the (100) MgPd2In3 surface (Fd-3m, cubic) was studied in ML-r²SCAN, where its energy of adsorption of NH3 (r²SCAN meta-GGA) equals -0.87 eV.

the (102) MnNbAl6 surface (P4/mmm, tetragonal) was studied in ML-r²SCAN, where its F adsorption energy (r2SCAN) equals -1.66 eV.

the (201) LiCoGe surface (P4/nmm, tetragonal) was studied in ML-RPBE, where its RPBE adsorption energy of OH equals -0.60 eV.

Within ML-RPBE, the (10-10) Pa2Co3Si surface (P63/mmc, hexagonal) is found to have a RPBE adsorption energy of CH3 of 0.25 eV.

the (010) Ca2MgRh2 surface (Immm, orthorhombic) was studied in an ML model of the study of adsorption in HSE06+D4 (starting from r2SCAN's structures), where its HSE06-D4 E_ad of O equals -1.25 eV.

the (001) CaIrSn surface (P4/nmm, tetragonal) was studied in an ML model of the study of adsorption in HSE06+D4 (starting from r2SCAN's structures), where its ΔE_ads(OH) at the HSE06-D4 level equals -1.06 eV.

the (0001) Al4Co3Cu6Rh5 surface (R3, rhombohedral) was studied in ML-r²SCAN, where its energy of adsorption of CO (r²SCAN meta-GGA) equals -2.01 eV.

Within ML-RPBE, the (100) surface of TaVCo2SnSb (P-4m2) is found to have a H adsorption energy (RPBE) of -0.75 eV.